A fitted model's guesses for real and hypothetical materials.

Task: estimate the ML-RPBE result for the (001) surface of intermetallic YPd2Cu6Ga4 (Immm, no. 71).
Answer: C adsorption energy (RPBE) 2.90 eV

Q: What does ML-RPBE give for the (111) surface of Sc14CuAs3Se10S3 (Cmmm, no. 65)?
A: The N adsorption energy (RPBE) is 0.13 eV.

Q: What does ML-r²SCAN give for the (112) surface of intermetallic TaPd6Au5 (Pmmm, no. 47)?
A: The r²SCAN ΔE_ads(S) is -1.75 eV.

Q: What does ML-RPBE give for the (10-2) surface of calcium niobium oxide (CaNbO4) (P21/c, no. 14)?
A: The H adsorption energy (RPBE) is -1.47 eV.